Learned estimates of DFT results (not first-principles results):

We ran ML-HSE06 on triclinic Cs8BaZr2O9 (P1, triclinic) and found that its estimated band gap is 3.7 eV.